Machine-learning estimates, not calculations

ML-predicted r2SCAN+rVV10 gives P6₃/mmc Co(101̄0) deposited on Pm3̄m TiIr₃(100) a work of separation of 4.82 J/m².
ML-predicted r2SCAN+rVV10 gives Pm3̄m HoHg(110) deposited on R3̄m RbLaS₂(101̄4) (remark: this method failed a lab check: work of separation) a work of separation of 0.99 J/m².
ML-predicted r2SCAN+rVV10 predicts that R3̄m Y₂C(101̄4) deposited on P2₁/c La₂SiO₅(100) (remark: this method failed a lab check: work of separation) has a work of separation of 1.46 J/m².
ML-predicted r2SCAN+rVV10 predicts that F4̄3m CdTe(111)A deposited on Fm3̄m ZrO₂(111) has a work of separation of 0.39 J/m².
ML-predicted r2SCAN+rVV10 predicts that Fd3̄m MgCu₂(100) deposited on Fd3̄m TiW(110) [bcc (110)] has a work of separation of 3.26 J/m².
ML-predicted r2SCAN+rVV10 gives I4₁/a SrWO₄(101) deposited on Fm3̄m RbBr(100) a work of separation of 0.42 J/m².
ML-predicted r2SCAN+rVV10 gives P6/mmm VB2(10-11) on R-3m RbHoO2(10-11) (remark: this method failed a lab check: work of separation) a work of separation of 0.61 J/m².
ML-predicted r2SCAN+rVV10 predicts that Cmce BaB₂Se₆(001) deposited on R3̄m Sr₃V₂O₈(011̄2) has a work of separation of 0.41 J/m².
ML-predicted r2SCAN+rVV10 predicts that P4/mmm TiAlN₂(001) [rock salt (100)] deposited on Cmce LaOS(110) (remark: this method failed a lab check: work of separation) has a work of separation of 1.27 J/m².
ML-predicted r2SCAN+rVV10 predicts that F4̄3m TiPtSn(110) deposited on Fm3̄m PbSe(110) has a work of separation of 1.74 J/m².
ML-predicted r2SCAN+rVV10 predicts that P-6m2 LiPd(0001) on P63/mmc Mg(0001) has a work of separation of 2.61 J/m².
ML-predicted r2SCAN+rVV10 gives Im3̄m Fe(110) deposited on Pnma CoB(110) a work of separation of 4.58 J/m².
ML-predicted r2SCAN+rVV10 predicts that P3̄m1 Ag₂BaS₂(0001) deposited on Pm3̄m SrTiO₃(110) has a work of separation of 0.61 J/m².
ML-predicted r2SCAN+rVV10 gives Pna2₁ BiInO₃(100) deposited on Pnma SrSnO₃(001) a work of separation of 2.52 J/m².
ML-predicted r2SCAN+rVV10 predicts that P6₃/mmc Tl(101̄1) deposited on I4₁/amd Sn(100) has a work of separation of 0.88 J/m².
ML-predicted r2SCAN+rVV10 predicts that P3̄m1 Co₂AlSi₂(011̄1) deposited on F4̄3m BeTe(110) (remark: this method failed a lab check: work of separation) has a work of separation of 0.91 J/m².
ML-predicted r2SCAN+rVV10 gives Pnnm PtGe₂(101) deposited on Fm3̄m NdSb(100) a work of separation of 1.68 J/m².
ML-predicted r2SCAN+rVV10 gives Pm3̄m TbMg(110) deposited on C2/m Pt₃Si(110) a work of separation of 3.75 J/m².
ML-predicted r2SCAN+rVV10 predicts that Fd-3m LaMg2(100) on Pm-3m TbHg(110) has a work of separation of 1.94 J/m².
ML-predicted r2SCAN+rVV10 gives the Sb(0001)–Ti-terminated CaTiO₃(010) interface (remark: this method failed a lab check: a work of adhesion's change between two substrates) a work of separation of 0.36 J/m².
ML-predicted r2SCAN+rVV10 gives Fd-3m LaRh2(100) on Fm-3m ZrC(100) a work of separation of 2.49 J/m².
ML-predicted r2SCAN+rVV10 predicts that Fm3̄m Rb₂Se(111) deposited on Cmcm CsCuO(110) has a work of separation of 0.38 J/m².
ML-predicted r2SCAN+rVV10 gives Pm3̄n V₃Si(111) deposited on Fd3̄m YNi₂(111) a work of separation of 3.44 J/m².
ML-predicted r2SCAN+rVV10 gives Pm3̄m ZrRu(100) deposited on Pm3̄m Ca₃PN(110) (remark: this method failed a lab check: work of separation) a work of separation of 1.84 J/m².
ML-predicted r2SCAN+rVV10 predicts that Pm3̄m RuAl(110) deposited on Fddd RuAl₂(001) (remark: this method failed a lab check: work of separation) has a work of separation of 4.28 J/m².
ML-predicted r2SCAN+rVV10 gives I4/m Ba2CaWO6(112) on I-42d AgGaS2(101) a work of separation of 0.85 J/m².
ML-predicted r2SCAN+rVV10 predicts that Cmc21 Si2N2O(100) on P63mc BeO(0001)A has a work of separation of 4.53 J/m².
ML-predicted r2SCAN+rVV10 predicts that P4₂/nmc HfO₂(100) deposited on P2₁ HfZrO₄(001) [ferroelectric hafnia (100)] has a work of separation of 2.2 J/m².
ML-predicted r2SCAN+rVV10 gives R3̄m CaUO₄(011̄2) deposited on I4̄ ZnAl₂Te₄(100) a work of separation of 0.16 J/m².
ML-predicted r2SCAN+rVV10 gives Fm3̄m NiSi₂(110) deposited on P3̄m1 SrMg₂As₂(0001) (remark: this method failed a lab check: work of separation) a work of separation of 0.9 J/m².
ML-predicted r2SCAN+rVV10 predicts that Fm3̄m VN(100) deposited on Cmcm Zr₃AlN(001) has a work of separation of 2.93 J/m².
ML-predicted r2SCAN+rVV10 gives Fddd TiSi₂(001) deposited on I4/mmm VNi₃(112) a work of separation of 4.98 J/m².